Approximate values from a learned model for materials that may not exist

[ML-DFT (r2SCAN)] amorphous Y2O3–HfO2–SiO2–La2O3 (34.5 mol% Y2O3, 30.2 mol% HfO2, 25.9 mol% SiO2, 9.4 mol% La2O3) (remark: a learned potential made the glass): dielectric constant κ (static) = 17.0
[ML-DFT (r2SCAN)] amorphous Si0.61Y0.22Te0.12Zr0.05O1.42N0.31 (remark: a learned potential made the glass): dielectric constant κ (static) = 9.7
[ML-DFT (r2SCAN)] amorphous Sn36W33Se31 oxide (remark: a learned potential made the glass): dielectric constant κ (static) = 10.9
[ML-DFT (r2SCAN)] amorphous Al2O3–SiO2–La2O3–HfO2 (51.6 mol% Al2O3, 27.4 mol% SiO2, 9.7 mol% La2O3, 11.3 mol% HfO2) (remark: a learned potential made the glass): dielectric constant κ (static) = 10.3
[ML-DFT (r2SCAN)] amorphous ZrO1.31N0.46 (remark: a learned potential made the glass): dielectric constant κ (static) = 27.6
[ML-DFT (r2SCAN)] amorphous SiO2–La2O3–Nb2O5 (67.5 mol% SiO2, 20.5 mol% La2O3, 11.9 mol% Nb2O5) (remark: a learned potential made the glass): dielectric constant κ (static) = 12.2
[ML-DFT (r2SCAN)] amorphous P79H21 (1.836 g/cm3) (remark: a learned potential made the glass): dielectric constant κ (static) = 9.7
[ML-DFT (r2SCAN)] amorphous Se48As45Te7 (remark: a learned potential made the glass): dielectric constant κ (static) = 12.9
[ML-DFT (r2SCAN)] amorphous WO3-TiO2-In2O3 (molar ratio 79.4:17.5:3.1) (remark: a learned potential made the glass): dielectric constant κ (static) = 12.4
[ML-DFT (r2SCAN)] amorphous In62Ga26Zn7Zr5 oxide (remark: a learned potential made the glass): dielectric constant κ (static) = 15.4
[ML-DFT (r2SCAN)] amorphous W87Ga13 oxide (remark: a learned potential made the glass): dielectric constant κ (static) = 10.0
[ML-DFT (r2SCAN)] amorphous Ti70Nb30 oxide (remark: a learned potential made the glass): dielectric constant κ (static) = 30.0
[ML-DFT (r2SCAN)] amorphous Nb75Y25 oxynitride with 41% N (remark: a learned potential made the glass): dielectric constant κ (static) = 28.2
[ML-DFT (r2SCAN)] amorphous Si45S29Ge26 (remark: a learned potential made the glass): dielectric constant κ (static) = 13.1
[ML-DFT (r2SCAN)] amorphous Ta2O5–Nb2O5–GeO2 (56 mol% Ta2O5, 16.4 mol% Nb2O5, 27.6 mol% GeO2) (remark: a learned potential made the glass): dielectric constant κ (static) = 17.1
[ML-DFT (r2SCAN)] amorphous B62Si34P4 oxide (remark: a learned potential made the glass): dielectric constant κ (static) = 3.64
[ML-DFT (r2SCAN)] amorphous Sn45Zn31Ga13In11 oxide (remark: a learned potential made the glass): dielectric constant κ (static) = 14.5
[ML-DFT (r2SCAN)] amorphous Ga88In12 oxide (remark: a learned potential made the glass): dielectric constant κ (static) = 11.8
[ML-DFT (r2SCAN)] amorphous Al0.57Si0.43O1.14N0.38 (remark: a learned potential made the glass): dielectric constant κ (static) = 7.6
[ML-DFT (r2SCAN)] amorphous SiO2–HfO2–B2O3 (59.1 mol% SiO2, 37.3 mol% HfO2, 3.6 mol% B2O3) (remark: a learned potential made the glass): dielectric constant κ (static) = 7.15
[ML-DFT (r2SCAN)] amorphous Sn58Al33Co6Zr3 oxide (remark: a learned potential made the glass): dielectric constant κ (static) = 13.1
[ML-DFT (r2SCAN)] amorphous HfO2–MgO (51 mol% HfO2, 49 mol% MgO) (remark: a learned potential made the glass): dielectric constant κ (static) = 15.7
[ML-DFT (r2SCAN)] amorphous Hf53Ti26Mo21 oxide (remark: a learned potential made the glass): dielectric constant κ (static) = 19.6
[ML-DFT (r2SCAN)] amorphous Zr76Nb24 oxide (remark: a learned potential made the glass): dielectric constant κ (static) = 24.2
[ML-DFT (r2SCAN)] amorphous Si32N46H22 at 2.355 g/cm³ (remark: a learned potential made the glass): dielectric constant κ (static) = 5.99
[ML-DFT (r2SCAN)] amorphous HfO2–Sc2O3–SiO2–TiO2 (51.8 mol% HfO2, 17.6 mol% Sc2O3, 18.8 mol% SiO2, 11.8 mol% TiO2) (remark: a learned potential made the glass): dielectric constant κ (static) = 16.7
[ML-DFT (r2SCAN)] amorphous P2O5–TiO2–In2O3 (59.2 mol% P2O5, 33.3 mol% TiO2, 7.5 mol% In2O3) (remark: a learned potential made the glass): dielectric constant κ (static) = 8.2
[ML-DFT (r2SCAN)] amorphous SiO2–GeO2–Al2O3–CaO (71.3 mol% SiO2, 14.9 mol% GeO2, 6.4 mol% Al2O3, 7.4 mol% CaO) (remark: a learned potential made the glass): dielectric constant κ (static) = 5.00
[ML-DFT (r2SCAN)] amorphous Al63Sr22Si15 oxide (remark: a learned potential made the glass): dielectric constant κ (static) = 8.5
[ML-DFT (r2SCAN)] amorphous Zr88W7Ga5 oxide (remark: a learned potential made the glass): dielectric constant κ (static) = 22.5
[ML-DFT (r2SCAN)] amorphous B2O3-Al2O3 (molar ratio 83:17) (remark: a learned potential made the glass): dielectric constant κ (static) = 3.93
[ML-DFT (r2SCAN)] amorphous Si64Ca29Ba7 oxide (remark: a learned potential made the glass): dielectric constant κ (static) = 7.42